Approximate values from a learned model for known or invented materials (not calculations)

Crystal  Space group  Theory  ε2^inter(5 eV)
Hf12Co3AsPd2C6  P-6m2  ML-DFT-r2SCAN  9
La4Y2Mg28Os  Amm2  ML-DFT-r2SCAN  2.8